Machine-learning estimates, not calculations

We ran ML-predicted HSE06 on a Li_i interstitial beside interstitial H in monoclinic HfO2 (P21/c) (remark: shallow levels aren't counted) and found that its transition level below conduction band (+2/0) is 1.98 eV.